Estimated by a model fitted to DFT

He migration by the interstitial mechanism in Ga2O3 (C2/m) (β-phase, charge 0) was studied in ML-r2SCAN meta-GGA, where its migration barrier equals 0.54 eV.

Within ML-r2SCAN meta-GGA, rhenium diffusing interstitially in zincblende ZnSe (F$\bar{4}$3m, cubic) (1+ charge state) is found to have a migration barrier of 1.04 eV.

Within ML-r2SCAN meta-GGA, iodine diffusing interstitially in monoclinic HfO$_{2}$ (P2$_{1}$/c, monoclinic) (1- charge state) is found to have a migration barrier of 1.71 eV.

Br on O's site next to interstitial Cl in anatase TiO2 (I41/amd) was studied in estimated HSE06 hybrid DFT (remark: shallow levels aren't counted), where its charge-state transition level (+1/+2) referenced to the VBM equals 2.64 eV.

Within surrogate HSE06 hybrid DFT, $\mathrm{Nb_{Zr}}$–$\mathrm{Re_{Zr}}$ in baddeleyite (ZrO$_{2}$) (remark: shallow levels aren't counted) is found to have a charge-state transition level (−1/0) referenced to the VBM of 4.42 eV.

$\mathrm{Cu_{Al}}$–$\mathrm{Mn_{i}}$ in α-Al$_{2}$O$_{3}$ (R$\bar{3}$c, rhombohedral) was studied in estimated HSE06 hybrid DFT (remark: shallow levels aren't counted), where its charge-state transition level (+2/+3) referenced to the VBM equals 0.98 eV.

Within estimated HSE06 hybrid DFT, vanadium migration by the interstitial mechanism in SiC (P63mc) (4H, charge +3) is found to have a migration barrier of 2.77 eV.

$\mathrm{P_{Ge}}$–$\mathrm{S_{Si}}$ in zincblende SiGe (ordered arrangement of the alloy atoms) was studied in estimated HSE06 hybrid DFT, where its binding energy (neutral pair from neutral constituents, > 0 is attractive) equals 0.99 eV.